Predictions of a model fitted to DFT for known or invented materials (not simulated directly)

Formula	Symmetry	Theory	min. plasma freq. [eV]
CrRu5Si4	P4/mmm	ML-r2SCAN	1.9
Mg6Ir5Cu	Immm	ML-r2SCAN	4.9
ScHfAlIn	P4mm	ML-r2SCAN	2.9
NiFe2Pd8	C2/m	ML-r2SCAN	4.1
Sr6Ga3CoPt10Rh2	P-1	ML-r2SCAN	1.9
Bi5TeO6	C2/m	ML-r2SCAN	1.2
Hf3FeSiNi	P3	ML-r2SCAN	1.6
ScMn2	R-3m	ML-r2SCAN	2.1
Sr8InTi2	C2/m	ML-r2SCAN	0.9
Rh2SbAs	Pbcm	ML-r2SCAN	3.4
Sb5In	Cmmm	ML-r2SCAN	6.5
La2GaBi	Cmcm	ML-r²SCAN+rVV10	0.9
Ba2Pd2In	C2/c	ML-r2SCAN	1.6
ZnY5Zr2	Fmm2	ML-r2SCAN	1.5
Tb4BiSe3	P-1	ML-r²SCAN+rVV10	3.3
Y2Mn2Au2C	C2/m	ML-r2SCAN	1.8